Approximate values from a learned model.

| Compound | Space group | Case | Theory | Remark | Result |
|---|---|---|---|---|---|
| Ce(001) on HfGeO4(112) (scheelite structure) | - | - | ML-r2SCAN+rVV10 with HSE06 band edges | - | n-type SBH 1.87 eV |
| ZnSe/GaP on Zn0.25Cd0.75S(001) | - | - | ML-HSE06 with spin–orbit coupling | this method failed a lab check | valence-band offset (ZnSe minus GaP) -0.58 eV |
| Ni₃Al/amorphous ZrO₂ gate stack | - | - | ML-DFT-r2SCAN | a learned potential made the glass; this method failed a lab check | WF_eff 4.17 eV |
| AlAs₁₋ₓSbₓ (x = 0.8125)/GaAs₁₋ₓSbₓ (x = 0.5) heterojunction grown on In₀.₂₅Ga₀.₇₅As(001) | - | - | ML-HSE06 with spin–orbit coupling | this method failed a lab check | conduction-band offset (GaAs₀.₅Sb₀.₅ minus AlAs₀.₁₈₇₅Sb₀.₈₁₂₅) -0.04 eV |
| Sr₄Bi₂O | I4mm | - | ML-r2SCAN and r2SCAN+rVV10 | - | ε_s 20.0 |
| Y₅Sb₄S | P4/mmm | - | ML-DFT-r2SCAN | - | E_form -1.54 eV per atom |
| Zr₂Pd₂In | P4/mbm | - | ML-DFT-r2SCAN | - | E_form -0.72 eV per atom |
| La₄SbP₃ | Pmmm | - | ML-r2SCAN+rVV10 | - | E_form -1.73 eV per atom |
| La₃Ti₂Sn₆ (001) surface | I4/mmm | - | an ML model of the study of adsorption in HSE06 (starting from r2SCAN's structures) | - | HSE06 adsorption energy of H -0.03 eV |
| YGe on AlSb(001) | - | - | ML-r2SCAN with HSE06 band edges | this method failed a lab check | n-type SBH 0.70 eV |
| AgAlTe₂ | I4̄2d | calculated at 300 K | ML-r2SCAN+rVV10 | - | lattice contribution to thermal conductivity in the isotopically pure limit 1.50 W m-1 K-1 |
| Ti2F | R-3m | - | ML-DFT-r2SCAN | - | E_form -1.48 eV per atom |
| CaCeIn₂S₆ | R3̄ | - | ML-DFT-r2SCAN | without LO-TO splitting | ω_max(Γ) 324 cm^-1 |
| Sc2WOs4IrB2 | P4mm | - | ML-DFT-r2SCAN | - | intraband plasma frequency 3.64 eV |
| Zn₀.₅₉Hf₀.₄₁O₁.₄₁ glass | - | - | ML-r2SCAN+rVV10 | a learned potential made the glass | modulus of elasticity 112 GPa |
| Er₂HfS₅ | Pnma | calculated at 300 K | ML-DFT-r2SCAN | - | lattice contribution to thermal conductivity in the isotopically pure limit 3.22 W m-1 K-1 |